Approximate values: calculated results with some random noise added.

Going by approximate HSE06 + SOC, the segregation energy with respect to a bulk site for the Al-doped a-Mo0.33Si0.67/Si contact (sample 3, dopant on Si site 1 in the film, coordination 2 Mo + 2 Si) should be about -1.66 eV.
The approximate HSE06 + SOC prediction for the segregation energy with respect to a bulk site of the S impurity occupying Si site 7 in layer 1 of an amorphous Ti0.50Si0.50 contact to Si (5 Ti and 2 Si neighbors, wide sample 3) is -2.70 eV.
Approximate r2SCAN (VASP, unrelaxed, k points: 2) | Ga for Ge in plane 4 (site 4, with 2 Ge and 2 Si as neighbours) at a contact of amorphous Ti0.50(Si,Ge)0.50 on Si0.5Ge0.5, sample 1 | segregation energy with respect to a bulk site | -0.61 eV
The short answer is that the approximate HSE06 + SOC segregation energy with respect to a bulk site for Sb in place of Ge in the film of an a-Ti0.50(Si,Ge)0.50-on-Si0.5Ge0.5 contact (site 6 of wide sample 4, coordination 5 Ti + 1 Ge + 1 Si) is about -0.78 eV.
Our approximate HSE06 (VASP, unrelaxed) estimate of the segregation energy with respect to a bulk site for the Sb-on-Si defect in atomic layer 2 (site 1, next to 4 Si atoms) of the Si/amorphous Co0.50Si0.50 junction, sample 2 is -1.11 eV.
Approximate r2SCAN (VASP, unrelaxed, k points: 2) puts the segregation energy with respect to a bulk site for P for Si in plane 1 (site 1, with 1 Ti, 1 Ge and 2 Si as neighbours) at a contact of amorphous Ti0.50(Si,Ge)0.50 on Si0.5Ge0.5, sample 3 at about -1.02 eV.
[approximate r2SCAN (VASP, relaxed, spin orbit: False)] The segregation energy with respect to a bulk site for the Sb-on-Si defect in atomic layer 3 (site 4, next to 4 Si atoms) of the Si/amorphous Ti0.50Si0.50 junction, sample 14 is about -0.62 eV.
Question: For C substituting for Si in atomic layer 2 of the interface between amorphous Ti0.50Si0.50 and Si (site 3, coordinated by 1 Ti and 4 Si, sample 4), what is the segregation energy with respect to a bulk site in approximate HSE06 + SOC? Answer: about 0.06 eV.
For the segregation energy with respect to a bulk site of the As-on-Si defect in atomic layer 2 (site 1, next to 4 Si atoms) of the Si/amorphous Ti0.50Si0.50 junction, sample 14, approximate HSE06 + SOC yields -0.62 eV.
The segregation energy with respect to a bulk site obtained with approximate HSE06 + SOC for Al for Si in plane 2 (site 2, with 2 Ge and 2 Si as neighbours) at a contact of amorphous Ti0.50(Si,Ge)0.50 on Si0.5Ge0.5, sample 5 is -0.34 eV.
The approximate HSE06 + SOC functional places the segregation energy with respect to a bulk site for Sb substituting for Si in atomic layer 2 of the interface between amorphous Ti0.50Si0.50 and Si (site 4, coordinated by 1 Ti and 4 Si, sample 15) at about -0.61 eV.
Within the approximate HSE06 (VASP, unrelaxed, k points: 4) approximation, the segregation energy with respect to a bulk site for the Ga-on-Si defect in atomic layer 3 (site 3, next to 4 Si atoms) of the Si/amorphous Ni0.50Si0.50 junction, sample 4 takes the value about -0.01 eV.
Modelling the Al-doped a-Ti0.33Si0.67/Si contact (sample 1, dopant on Si site 3 in the film, coordination 5 Ti + 2 Si) with approximate HSE06 + SOC, one finds that the segregation energy with respect to a bulk site is -1.25 eV.
Here the segregation energy with respect to a bulk site for Sb substituting for Si in atomic layer 1 of the interface between amorphous Co0.50Si0.50 and Si (site 1, coordinated by 1 Co and 3 Si, sample 2) is given by approximate HSE06 + SOC as about -1.2 eV.
For the arsenic interstitial at site 3 (2 Ti and 6 Si neighbours) in an amorphous Ti0.50Si0.50 contact layer on silicon (sample 6), approximate r2SCAN (VASP, relaxed, k points: 4) gives the segregation energy with respect to a bulk site as about 0.45 eV.
